Surrogate-model predictions

compound  system  method  remark  E_C − ε(+1/0) [eV]
monoclinic HfO2  N_i interstitial beside a scandium atom occupying a hafnium site  ML-predicted HSE06  shallow levels aren't counted  3.38